# Values estimated by a neural network (not first-principles results)

Formula, Symmetry, Theory, Remark, Highest Γ-point phonon frequency [cm^-1]
SrAl2SiO6, P1, ML-r²SCAN, without LO-TO splitting, 1027
C₂H₁₀MoN₂O₁₀S₂, C2/c, ML-r2SCAN+U, without LO-TO splitting, 3442
C4H6BCrCl5N2, C2/c, ML-r2SCAN+rVV10, without LO-TO splitting, 3386
ZnAl2O4, R-3, ML-r2SCANh, without LO-TO splitting, 896
Tl2Mg2Mo3O12, P213, ML-r2SCANh, without LO-TO splitting, 979
Bi₂Ni₂O₅, P2, ML-r2SCAN+U, without LO-TO splitting, 620
Cs3SbSe3, P213, ML-r2SCAN+rVV10, without LO-TO splitting, 220
Zn₃CoO₄, Pmc2₁, ML-r2SCAN+U, without LO-TO splitting, 558
Ba₄Sb₆O₁₉, I23, ML-r2SCANh, without LO-TO splitting, 773
Cs₂CdCl₄, Pbam, ML-r²SCAN, without LO-TO splitting, 239
NaCeTiO₄, P4/nmm, ML-HSE06, without LO-TO splitting, 844
MgZnTe2, I-42d, ML-r2SCANh, without LO-TO splitting, 263
Ca₈Fe₂B₆W₂O₂₅, C2/m, ML-r²SCAN, without LO-TO splitting, 1288
Ba₆HfO₈, Fm3̄m, ML-r²SCAN, without LO-TO splitting, 552
BaGe, Cmcm, ML-r²SCAN, without LO-TO splitting, 175
BaMo₃Se₃, P6₃/m, ML-r²SCAN, without LO-TO splitting, 288
Cu₂ZnSiS₄, I4̄, ML-r²SCAN, without LO-TO splitting, 495
Li₁₀Sn₄O₉, Cmc2₁, ML-r²SCAN, without LO-TO splitting, 724
BiCrSnO₆, P4₂nm, ML-r2SCAN+U, without LO-TO splitting, 733
Pd₄AgS, C2/c, ML-r²SCAN, without LO-TO splitting, 322
LiCa₇Pu₇MnO₃₀, Cmc2₁, ML-r²SCAN, without LO-TO splitting, 760
CaYAgTe₂S, Cmcm, ML-r²SCAN, without LO-TO splitting, 247
CrThS3, Pnma, ML-r²SCAN, without LO-TO splitting, 356
Ag₄Al₃Si₃Te₁₂, P4̄3n, ML-r²SCAN, without LO-TO splitting, 387